Estimated by a model fitted to DFT

- Nb2O5(100) (C2/c)/RbLuS2(10-14) (R-3m) interface: ML-r2SCAN+rVV10 work of separation 0.7 J m-2
- Pt2Si(112) (I4/mmm)/Ta2C(01-11) (P-3m1) interface: ML-r2SCAN+rVV10 work of separation 3.4 J m-2
- Ti3SiC2(0001) (P63/mmc)/ZrGe(001) (Pnma) interface: ML-r2SCAN+rVV10 work of separation 3.5 J m-2
- HfN(100) (Fm-3m)/TlCl(110) (Pm-3m) interface: ML-r2SCAN+rVV10 (remark: this method failed a lab check: work of separation) work of separation 1.1 J m-2